Properties predicted by machine learning for materials that may not exist:

NaAgCrO4 (space group P31c)
functional: ML-r2SCAN
average electron effective mass: 6.5 mₑ

tetragonal CaHgP4Si2 (space group I-4), (101) slab, from the bulk band edges
functional: ML-HSE06
ionisation energy: 4.95 eV

orthorhombic BiN2Y4 (space group Cmcm)
functional: ML-r2SCAN
unscreened plasma frequency: 2.39 eV

monoclinic P8Sc2ThUZr2 (space group C2)
functional: ML-r2SCAN
hole eff. mass: 0.79 mₑ

monoclinic Ba3Cs2F13LuPb (space group C2/m)
functional: ML-r2SCAN
hole eff. mass: 12.4 mₑ

tetragonal AgIn3Y (space group I4mm)
functional: ML-r2SCAN
electrical resistivity at 300 K: 22.1 uOhm cm

cubic Cr3Pd (space group Pm-3m), (100) slab
functional: ML-RPBE
energy of carbon adsorption with the revised Perdew–Burke–Ernzerhof (RPBE) functional: 1.21 eV

a-SiO2/a-HfO2 (oxide layer: 50% Ge + 50% V)
functional: ML-r2SCAN
remark: a learned potential made the glass; this method failed a lab check; the HfO2 is largely crystalline
ΔVth: -0.179 V

triclinic BeGePd8Si8Th3 (space group P-1), neutral vacant Si site, Si-rich conditions
functional: ML-r2SCAN
formation energy: 0.99 eV

monoclinic Au2Ir7Ni4Y3Zr8 (space group Cm)
functional: ML-r2SCAN
modulus of rigidity (G): 53 GPa

rhombohedral zinc germanate (Zn2GeO4) (space group R3m), pair of Ge_Zn and Zn_Ge antisite defects, charge: 0
functional: ML-r2SCAN
swap energy ΔE_swap for two nearby atoms: 0.17 eV

cubic BiPdZn2 (space group F-43m), (110) slab
functional: ML-r2SCAN+rVV10
E_vac − EF: 4.38 eV

BaO2(001) on a CaWO4(001) substrate
functional: ML-r2SCAN+rVV10
remark: this method failed a lab check
interfacial work of separation: 0.55 J/m2

orthorhombic Al2Ca5P6 (space group Pbam), temperature: 300
functional: ML-r2SCAN
κL (avg., isotopically pure, 300 K, r2SCAN-BTE): 4.6 W m-1 K-1

orthorhombic Cu5Pt6Ta (space group Cmmm), pair of Pt_Cu and Cu_Pt antisite defects, charge: 0
functional: ML-r2SCAN
swap energy ΔE_swap for two nearby atoms: 0.32 eV

trigonal Cu9YZr2 (space group P-31m)
functional: ML-r2SCAN
predicted bandgap energy: 0.00 eV

P42/mnm MgF2(101) on Cm B4C(010)
functional: ML-r2SCAN+rVV10 with HSE06 band edges
VBO (MgF2 relative to B4C): -5.16 eV

tetragonal B2Ir2Sc (space group I4/mmm), (001) slab
functional: ML-r2SCAN
surface formation energy: 1.90 J/m2

rhombohedral O3RaTi (space group R-3c), (10-14) slab
functional: ML-r2SCAN
ionisation energy: 5.50 eV

cubic K3NaSn (space group I-43m), (110) slab
functional: ML-RPBE
ΔE_ads(CO) at the RPBE level: -0.34 eV

MgV2O6 (space group C2/m), Mg migration by the vacancy mechanism, charge: 2, path: the easiest
functional: ML-HSE06 on a learned potential's paths
diffusion barrier: 0.97 eV

tetragonal Al5Pd5TiYb (space group P42/mmc)
functional: ML-r2SCAN
formation energy per atom: -0.81 eV atom⁻¹

a-ZrTiLaOx (Zr:Ti:La = 65:24:11)
functional: ML-r2SCAN with HSE06's shift
remark: a learned potential made the glass; this method failed a lab check
predicted Tauc band gap: 4.47 eV

orthorhombic LaSe4Tb2 (space group Cmcm), (130) slab
functional: ML-r2SCAN+rVV10
E_vac − EF: 2.84 eV